| Formula | Symmetry | Functional | Predicted band gap [eV] |
|---|---|---|---|
| Ba<sub>4</sub>CaTi<sub>5</sub>O<sub>15</sub> | P4/mmm | ML-DFT-HSE06 | 3.23 |